Machine-learning estimates, not calculations

When the nearest-neighbour configuration of the Te_As substitutional defect and interstitial F in zinc-blende GaAs is calculated with ML-predicted HSE06, the binding energy for all-neutral constituents is 1.69 eV. We ran ML-predicted HSE06 on the Li_Hf-Y_Hf pair in polar orthorhombic HfO2 (space group Pca21) and found that its fixed-charge binding energy for Li_Hf(+1) + Y_Hf(-1) → Li_Hf–Y_Hf(0) is 1.01 eV. We ran estimated HSE06 on C on O's site next to interstitial N in α-Al2O3 and found that its binding energy for E_F pinned at mid-gap is 2.05 eV.